A fitted model's guesses for known or invented materials:

* Ti₁₂Co₅Ni₈Ir₃Rh₈ (P3m1, No. 156), (112̄1) facet: an ML model of the study of adsorption in HSE06 (starting from r2SCAN's structures) ΔE_ads(CO) at the HSE06 level -2.44 eV
* RuBe₄Al (F4̄3m, No. 216): ML-r2SCAN modulus of rigidity (G) 145 GPa
* orthorhombic Sc₂Se₃ (001) on trigonal GaPO₄ (101̄0): ML-r2SCAN+rVV10 with HSE06 band edges valence band offset ΔEv (positive if lower in GaPO₄) 4.89 eV
* Sc₂TiAu₄Zn₂ (Amm2, No. 38): ML-r2SCAN plasma frequency ωp 3.19 eV